Learned estimates of DFT results for real and hypothetical materials:

compound  symmetry  functional  plasma frequency [eV]
YBi2Sr2O4Mo2  I4/mmm  ML-r²SCAN  3.50
Ho2Zn3SiIrOs3  P-42m  ML-r²SCAN  3.46
Fe3As4  P-3m1  ML-r2SCAN+rVV10  3.10
Cu-In-Sn compound Cu₂In₃Sn  P4̄m2, no. 115  ML-r²SCAN  7.41
platinum copper silicide (Pt₆Cu₁₆Si₇)  Fm3̄m, no. 225  ML-r²SCAN  3.57
Co-Ni-Pt compound Co₃Ni₂Pt₄  C2/m, no. 12  ML-r²SCAN  5.25
YPd5Th2  I4/mmm  ML-r²SCAN  4.01
Ba-Pd-Sn compound Ba₂Pd₃Sn₅  Ibam, no. 72  ML-r²SCAN  3.29